Predictions of a model fitted to DFT for known or invented materials (not first-principles results).

melt-quenched amorphous SiCaNaMgOx (Si:Ca:Na:Mg = 42:40:14:4) was studied in ML-r2SCAN+rVV10 (remark: a learned potential made the glass), where its mass density equals 2.77 g/cm³. melt-quenched amorphous Al-La-Zr-O-N (cation ratio Al:La:Zr = 60:31:9, N/(N+O) = 0.63) was studied in ML-r2SCAN+rVV10 (remark: a learned potential made the glass), where its energy of formation ΔEf equals -2.15 eV per atom. Within ML-DFT-r2SCAN, the PoPdF6(010) surface (Cc, #9) (from the bulk band edges) is found to have an IP of 7.61 eV. Within ML-r2SCAN+U and HSE06, C4H8CrO5 (C2/c, #15) is found to have an ε(0) of 4.03.